Task: estimate the ML-r2SCAN result for a dilute Zr impurity in Ga (Fm$\bar{3}$m, cubic).
Answer: enthalpy of dissolution of the solute from its elemental form -1.33 eV

Q: What does ML-r2SCAN give for a dilute Au impurity in Ir (P6$_3$/mmc, hexagonal)?
A: The enthalpy of dissolution of the solute from its elemental form is 1.36 eV.

Q: What does ML-r2SCAN give for a dilute Ir impurity in Rh (Fm$\bar{3}$m, cubic)?
A: The enthalpy of dissolution of the solute from its elemental form is -0.02 eV.

Q: What does ML-r2SCAN give for a dilute Mn impurity in Co (P6$_3$/mmc, hexagonal)?
A: The enthalpy of dissolution of the solute from its elemental form is 0.21 eV.

Task: estimate the ML-r2SCAN result for a dilute Pt impurity in A15 Nb.
Answer: enthalpy of dissolution of the solute from its elemental form -2.17 eV

Task: estimate the ML-r2SCAN result for a dilute Sr impurity in bct In.
Answer: enthalpy of dissolution of the solute from its elemental form -1.43 eV

Q: What does ML-r2SCAN give for a dilute Sn impurity in Hf (P6$_3$/mmc, hexagonal)?
A: The enthalpy of dissolution of the solute from its elemental form is -0.83 eV.

Q: What does ML-r2SCAN give for a dilute Al impurity in face-centered cubic Pt?
A: The enthalpy of dissolution of the solute from its elemental form is -2.96 eV.

Q: What does ML-r2SCAN+rVV10 give for a dilute Si solute in Sb (R-3m)?
A: The enthalpy of dissolution of the solute from its elemental form is 0.69 eV.

Task: estimate the ML-r2SCAN result for a dilute Ge impurity in Ba (P6$_3$/mmc, hexagonal).
Answer: enthalpy of dissolution of the solute from its elemental form -0.79 eV

Q: What does ML-r2SCAN give for a dilute Zn solute in Zr (P63/mmc)?
A: The enthalpy of dissolution of the solute from its elemental form is -0.14 eV.

Q: What does ML-r2SCAN give for a dilute La impurity in bcc Mo?
A: The enthalpy of dissolution of the solute from its elemental form is 3.39 eV.

Q: What does ML-r2SCAN give for a dilute Bi solute in Mn (P63/mmc)?
A: The enthalpy of dissolution of the solute from its elemental form is 0.93 eV.

Task: estimate the ML-r2SCAN result for a dilute Ba impurity in Ta (Im$\bar{3}$m, cubic).
Answer: enthalpy of dissolution of the solute from its elemental form 5.01 eV

Q: What does ML-r2SCAN give for a dilute Rh impurity in 3C-Ag?
A: The enthalpy of dissolution of the solute from its elemental form is 0.75 eV.